Estimated by a model fitted to DFT

Task: estimate the estimated r2SCAN+rVV10 result for InTaO4(110) (P2/c) with a KCl(110) (Fm-3m) overlayer.
Answer: work of separation 0.55 J/m²

Q: What does estimated r2SCAN+rVV10 give for KLaTe2(0001) (R-3m) with a Nb2GaC(0001) (P6_3/mmc) overlayer (remark: this method failed a lab check: work of separation)?
A: The work of separation is 0.35 J/m².

Q: What does estimated r2SCAN+rVV10 give for HoHg(111) (Pm-3m) with an Ag(111) (Fm-3m) overlayer?
A: The work of separation is 2 J/m².

Task: estimate the estimated r2SCAN+rVV10 result for TiB(210) (Pnma) with a ScTe(10-10) (P6_3/mmc) overlayer.
Answer: work of separation 1.38 J/m²

Q: What does estimated r2SCAN+rVV10 give for Sr4P2O(001) (I4/mmm) with a Nb3Al2C(100) (P4_132) overlayer (remark: this method failed a lab check: work of separation)?
A: The work of separation is 1.93 J/m².

Task: estimate the estimated r2SCAN+rVV10 result for Ti6Ge5(010) (Ibam) with a Ru4Si3(001) (Pnma) overlayer.
Answer: work of separation 4.18 J/m²

Task: estimate the estimated r2SCAN+rVV10 result for Ta2N(0001) (P-31m) with a VIr3(111) (Pm-3m) overlayer.
Answer: work of separation 6.2 J/m²

Task: estimate the estimated r2SCAN+rVV10 result for Mo2GaC(10-10) (P6_3/mmc) with a TaB(010) (Cmcm) overlayer.
Answer: work of separation 4.95 J/m²

Task: estimate the estimated r2SCAN+rVV10 result for Ibam Ti6Ge5(010) on Pnma YFeO3(100) (remark: this method failed a lab check: work of separation).
Answer: work of separation 2.48 J/m²

Task: estimate the estimated r2SCAN+rVV10 result for Pnma YScO3(110) on R-3m AgScO2(0001).
Answer: work of separation 1.56 J/m²

Q: What does estimated r2SCAN+rVV10 give for Cu3NbS4(110) (P-43m) with a ZnS(100) (F-43m) overlayer?
A: The work of separation is 0.75 J/m².

Q: What does estimated r2SCAN+rVV10 give for Ru(0001) on Al-ended Ti2AlC(0001) (211 MAX structure) (remark: this method has passed no lab check, and failed one on pairs that react)?
A: The work of separation is 4.56 J/m².

Q: What does estimated r2SCAN+rVV10 give for Pm-3m SmRh(111) on R-3m RbNdSe2(0001) (remark: this method failed a lab check: work of separation)?
A: The work of separation is 0.56 J/m².

Task: estimate the estimated r2SCAN+rVV10 result for Fm-3m NaH(100) on Pm-3m BaSnO3(100).
Answer: work of separation 1.4 J/m²

Q: What does estimated r2SCAN+rVV10 give for CoB(001) (Pnma) with a Fe3C(010) (Pnma) overlayer?
A: The work of separation is 4.78 J/m².

Q: What does estimated r2SCAN+rVV10 give for P63mc MgTe(10-10) on P41212 TeO2(101)?
A: The work of separation is 0.57 J/m².

Q: What does estimated r2SCAN+rVV10 give for I-4 InPS4(100) on Pnma GdGaO3(110)?
A: The work of separation is 0.62 J/m².

Q: What does estimated r2SCAN+rVV10 give for NaRhO2(10-14) (R-3m) with a PdGa(100) (P2_13) overlayer (remark: this method failed a lab check: work of separation)?
A: The work of separation is 1.47 J/m².

Q: What does estimated r2SCAN+rVV10 give for Ba3SiO5(001) (I4/mcm) with a B6O(01-12) (R-3m) overlayer?
A: The work of separation is 1.71 J/m².

Task: estimate the estimated r2SCAN+rVV10 result for Sr2Si(010) (Pnma) with a TiAl(101) (P4/mmm) overlayer (remark: this method failed a lab check: work of separation).
Answer: work of separation 1.79 J/m²

Task: estimate the estimated r2SCAN+rVV10 result for LiO(10-12) (P6_3/mmc) with a PdSb2(100) (Pa-3) overlayer (remark: this method failed a lab check: work of separation).
Answer: work of separation 1.07 J/m²

Q: What does estimated r2SCAN+rVV10 give for Mo2GaC(0001) (P6_3/mmc) with a TiW(100) (Fd-3m) [bcc (100)] overlayer?
A: The work of separation is 4.83 J/m².

Q: What does estimated r2SCAN+rVV10 give for MoO2(101) (P4_2/mnm) with a FeNi3(110) (Pm-3m) overlayer?
A: The work of separation is 2.62 J/m².

Q: What does estimated r2SCAN+rVV10 give for P6222 NbSi2(10-10) on P212121 Ag2GeO3(011) (remark: this method failed a lab check: work of separation)?
A: The work of separation is 2.84 J/m².

Q: What does estimated r2SCAN+rVV10 give for BaAgP(0001) (P6_3/mmc) with an As(0001) (R-3m) overlayer (remark: this method failed a lab check: work of separation)?
A: The work of separation is 0.58 J/m².

Task: estimate the estimated r2SCAN+rVV10 result for P-3m1 SrMg2Sb2(0001) on P-3m1 MgBr2(0001).
Answer: work of separation 0.24 J/m²

Task: estimate the estimated r2SCAN+rVV10 result for Sr2TiO4(110) (I4/mmm) with a BiO2(111) (C2/c) overlayer.
Answer: work of separation 1.5 J/m²

Task: estimate the estimated r2SCAN+rVV10 result for BN(100) (F-43m) with a ZnAl2O4(100) (Fd-3m) overlayer.
Answer: work of separation 3.49 J/m²

Q: What does estimated r2SCAN+rVV10 give for LaZn5(0001) (P6/mmm) with a RuO2(101) (P4_2/mnm) overlayer?
A: The work of separation is 2.78 J/m².

Task: estimate the estimated r2SCAN+rVV10 result for Pt(100) (Fm-3m) with an Al(100) (Fm-3m) overlayer.
Answer: work of separation 6.13 J/m²

Task: estimate the estimated r2SCAN+rVV10 result for Pnma ZrGe(010) on C2/m Al2O3(100) (remark: this method failed a lab check: work of separation).
Answer: work of separation 0.68 J/m²

Task: estimate the estimated r2SCAN+rVV10 result for TlBr(110) (Pm-3m) with a BaSnO3(100) (Pm-3m) overlayer.
Answer: work of separation 0.61 J/m²